Within ML-r²SCAN with HSE06 band edges, a Li$_{Zn}$ center in Ca$_{2}$CuZn$_{2}$P$_{3}$ (P6$_{3}$/mmc) (remark: further charges may be stable) is found to have an ε(−/0) − E$_{v}$ of 0.0 eV.
Within ML-r²SCAN+rVV10 with HSE06 band edges, Ca on Rb's site in RbK3Cu2As2 (Pm) (remark: further charges may be stable) is found to have an ε(−/0) − E$_{v}$ of 1.8 eV.